Machine-learning estimates for materials that may not exist:

When orthorhombic BaY$_6$B$_6$I$_2$O$_{24}$ in Amm2, no. 38 (temperature: 300) is calculated with ML-r2SCAN, the isotopically pure average lattice thermal conductivity at 300 K (r2SCAN, BTE) is 2.97 W/m·K. When tetragonal LaSc$_{26}$Bi$_{13}$ in P4mm, no. 99 is calculated with ML-r²SCAN+rVV10, the modulus of rigidity is 40.2 GPa. When tetragonal Ta$_{10}$Nb$_5$CaBi$_2$ in P4/mmm, no. 123 is calculated with ML-r2SCAN, the modulus of rigidity is 34.7 GPa. We ran ML-r²SCAN+rVV10 on corundum-structured Al$_2$O$_3$ (0001) with a Sr (111) overlayer (remark: this method failed a lab check) and found that its ideal work of separation is 1.48 J m-2. When Si$_{\mathrm{N}}$ in cubic boron nitride in F-43m, no. 216 is calculated with ML-HSE06 (remark: further charges may be stable), the (0/-) CTL above the VBM is 2.93 eV. We ran ML-RPBE on the (001) orthorhombic LaCu$_2$ surface in Imma, no. 74 and found that its RPBE adsorption energy of CO is -1.26 eV. When tetragonal CsRbSn$_2$Sb$_4$ in I4/mmm, no. 139 is calculated with ML-r2SCAN, the predicted energy band gap is 0.69 eV. When monoclinic InV$_3$O$_9$ in P2$_1$, no. 4 is calculated with ML-GW (G₀W₀@HSE06), the predicted energy band gap is 5.26 eV. When the (001) surface of Ta7In3GaPd14 in P4/mmm is calculated with ML-r2SCAN, the surface formation energy is 1.07 J m-2. We ran ML-r2SCAN on a-Ge$_{44}$Te$_{33}$Se$_{23}$ (remark: a learned potential made the glass) and found that its static relative permittivity ε$_r$ is 23.8. When orthorhombic Nd$_2$Zn$_5$Sn in Cmcm, no. 63 is calculated with ML-r2SCAN, the bulk modulus B$_0$ is 77 GPa. When triclinic Se$_{15}$H$_7$NO$_3$Ta in P-1, no. 2 is calculated with ML-r²SCAN+rVV10, the CBM effective mass is 1.93 mₑ.